Surrogate-model predictions

With ML-estimated r2SCAN+rVV10, we obtain for titanium aluminide (101) (P4/mmm) grown on Sr3SnO(100) (Pm-3m) a work of interfacial separation of 1.73 J/m^2.

With ML-estimated r2SCAN+rVV10, we obtain for Cmce BaSiN2(010) on P63/m Si3N4(10-10) a work of interfacial separation of 2.17 J/m^2.

With ML-estimated r2SCAN+rVV10, we obtain for zirconium digermanide (010) (Cmcm) grown on aluminum(100) (Fm-3m) a work of interfacial separation of 2.49 J/m^2.

With ML-estimated r2SCAN+rVV10, we obtain for P21/c Co2Al9(001) on Imm2 Cu2GeTe3(010) a work of interfacial separation of 1.25 J/m^2.

With ML-estimated r2SCAN+rVV10, we obtain for P6/mmm MgB2(10-11) on Fm-3m SrTe(100) (remark: this method failed a lab check: work of separation) a work of interfacial separation of 0.62 J/m^2.

With ML-estimated r2SCAN+rVV10, we obtain for dimolybdenum carbide (010) (Pbcn) grown on AlGaN2(010) (Pmc2_1) [wurtzite (10-10)] (remark: this method failed a lab check: work of separation) a work of interfacial separation of 3.22 J/m^2.

Calculations on technetium(10-10) (P6_3/mmc) grown on KYS2(10-14) (R-3m) with ML-estimated r2SCAN+rVV10 (remark: this method failed a lab check: work of separation) yield a work of interfacial separation of 1.73 J/m^2.

Calculations on ditantalum nitride (0001) (P-31m) grown on ZrW2(111) (Fd-3m) with ML-estimated r2SCAN+rVV10 yield a work of interfacial separation of 7.05 J/m^2.

With ML-estimated r2SCAN+rVV10, we obtain for YZn(100) (Pm-3m) grown on Co2AlSi2(01-11) (P-3m1) a work of interfacial separation of 2.97 J/m^2.

Calculations on Pd3Sn(100) (Pm-3m) grown on digallium pentatelluride (101) (I4/m) with ML-estimated r2SCAN+rVV10 (remark: this method failed a lab check: work of separation) yield a work of interfacial separation of 2.12 J/m^2.

With ML-estimated r2SCAN+rVV10, we obtain for I4/mmm SrGa4(101) on Pm-3m ZrRu(100) a work of interfacial separation of 3.67 J/m^2.

With ML-estimated r2SCAN+rVV10, we obtain for MgAg(100) (Pm-3m) grown on InGaO3(10-12) (P6_3/mmc) (remark: this method failed a lab check: work of separation) a work of interfacial separation of 2.64 J/m^2.